## As4Ni2Rh2Sc2Ti (Pm)
ML-r²SCAN results
ΔEf: -0.9 eV atom⁻¹

## Cr4In3Pt2Ta11 (I4/mmm)
ML-r²SCAN results
ΔEf: -0.1 eV atom⁻¹

## Ba3CdSe8Y3 (R-3m)
ML-r2SCAN+rVV10 results
ΔEf: -2.1 eV atom⁻¹

## O5TeTi (P21)
ML-r2SCAN+rVV10 results
ΔEf: -2.0 eV atom⁻¹